Within ML-r²SCAN, Ba2Ca6Ag3Au (space group Pnna) is found to have a mean interband ε″ (800–2500 nm) of 35. Cu2 Pt8 Sb1 (space group #160) was studied in ML-r²SCAN, where its mean interband ε″ (800–2500 nm) equals 63.